crystal  space group  method  result
Y2Zn3Ni6GeB3  P2/m  ML-DFT-PBEsol  bulk modulus B 157 GPa
LiAgHfO3  C2/m  ML-hybrid DFT (HSE06)  static εr 16